ML-r²SCAN with HSE06 band edges gives an As self-interstitial in SnAs₂O₇ [C2/c, no. 15] (under the most favorable growth conditions for the defect) (remark: further charges may be stable) a defect formation energy with EF halfway between the VBM and CBM of 1.9 eV.